Estimated by a model fitted to DFT

silicon (Si), Mn–Si defect pair (Mn_i–Si_i); ML-predicted HSE06; E_b (positive means attraction) for Mn_i[+] + Si_i[0] -> (Mn_i–Si_i)[+]: 2.3 eV
sapphire (aluminium oxide), I–Be defect pair (I_O–Be_i); surrogate HSE06; E_b (positive means attraction) for neutral pair from neutral constituents: 0.92 eV
monoclinic zirconium oxide, K–Cu defect pair (K_Zr–Cu_i); estimated HSE06 (remark: shallow levels aren't counted); (+/2+) level relative to the valence band maximum: 0.79 eV
polar orthorhombic hafnium dioxide (space group Pca21, #29), interstitial Au (Au_i) diffusion, doubly positive; ML-r2SCAN; migration barrier: 1.72 eV
rutile titania, Si–Si defect pair (Si_O–Si_Ti); ML-estimated HSE06; E_b (positive means attraction) for Si_O[0] + Si_Ti[0] -> (Si_O–Si_Ti)[0]: 0.86 eV
hexagonal lanthanum(III) oxide (space group P-3m1, #164), migration of the Na_La–V_La pair, net charge -5; surrogate r2SCAN; migration barrier: 1.76 eV
4H-silicon carbide, Co–H defect pair (Co_i–H_i); ML-estimated HSE06 (remark: shallow levels aren't counted); (+/2+) level's depth below the conduction band minimum: 2.03 eV
CaF2 (space group Fm-3m), Cr migration by the interstitial mechanism, fluorite-type, charge 0; ML-predicted r2SCAN; migration barrier: 1.1 eV
germanium (Ge), Pt–Sn defect pair (Pt_Ge–Sn_Ge); ML-HSE06 (remark: shallow levels aren't counted); (−/0) level relative to the valence band maximum: 0.51 eV
zinc telluride (ZnTe), N–Sn defect pair (N_Te–Sn_Zn); estimated HSE06; E_b (positive means attraction) for neutral pair from neutral constituents: 1.59 eV
aluminum nitride (AlN), As–Li defect pair (As_N–Li_Al); estimated HSE06; E_b (positive means attraction) for neutral pair from neutral constituents: 2.94 eV
gallium(III) arsenide (GaAs), Ge–Se defect pair (Ge_Ga–Se_As); surrogate HSE06 (remark: shallow levels aren't counted); (0/2+) level relative to the valence band maximum: 1.04 eV
beta-silicon nitride, O–Mn defect pair (O_N–Mn_i); estimated HSE06; E_b (positive means attraction) for O_N[3−] + Mn_i[0] -> (O_N–Mn_i)[3−]: 1.55 eV
cubic carbon (C) (space group Fd-3m, #227), interstitial K paired with interstitial vanadium; ML-predicted HSE06 (remark: shallow levels aren't counted); (2+/3+) level relative to the valence band maximum: 1.06 eV
gallium(III) nitride (GaN), Cl–Li defect pair (Cl_N–Li_i); ML-estimated HSE06; E_b (positive means attraction) for neutral pair from neutral constituents: 0.22 eV
rutile GeO2 (space group P42/mnm), Cl on O's site next to Cl on O's site; ML-HSE06; E_b (positive means attraction) for Cl_O[+] + Cl_O[+] -> (Cl_O–Cl_O)[2+]: -0.11 eV
antiferrodistortive strontium titanium oxide, Re–Zn defect pair (Re_Sr–Zn_Sr); ML-HSE06 (remark: shallow levels aren't counted); (4+/5+) level relative to the valence band maximum: 0.21 eV
indium(III) phosphide (InP), Ag–F defect pair (Ag_In–F_P); surrogate HSE06; E_b (positive means attraction) for neutral pair from neutral constituents: 3.17 eV
InGaZnO4 (space group P2/m), Nb on Zn's site next to Sr on In's site, an ordered alloy; ML-predicted HSE06; E_b (positive means attraction) for neutral pair from neutral constituents: 2.9 eV
cadmium telluride (CdTe), Ag–As defect pair (Ag_Cd–As_Cd); surrogate HSE06; E_b (positive means attraction) for neutral pair from neutral constituents: 1.4 eV
sinoite (disilicon dinitride oxide), Al–Cu defect pair (Al_Si–Cu_i); estimated HSE06; E_b (positive means attraction) for Fermi level at the conduction band minimum: -0.34 eV
bixbyite yttrium(III) oxide (space group Ia-3, #206), interstitial S (S_i) diffusion, net charge 0; ML-estimated r2SCAN; migration barrier: 1.26 eV
2H-tungsten diselenide, B–H defect pair (B_W–H_i); ML-predicted HSE06 (remark: shallow levels aren't counted); (−/0) level's depth below the conduction band minimum: 1.22 eV
beta-gallia, Zr–Fe defect pair (Zr_Ga–Fe_i); ML-estimated HSE06; E_b (positive means attraction) for Zr_Ga[+] + Fe_i[0] -> (Zr_Ga–Fe_i)[+]: 0.11 eV